Estimated by a model fitted to DFT

Task: estimate the ML-r2SCAN+rVV10 result for Pm-3m ZrIr3(111) on Fm-3m DyH2(111).
Answer: work of separation 2.96 J/m²

Q: What does ML-r2SCAN+rVV10 give for P63/mmc Hf(10-10) on Fm-3m Xe(100) (remark: this method failed a lab check: work of separation)?
A: The work of separation is 0.24 J/m².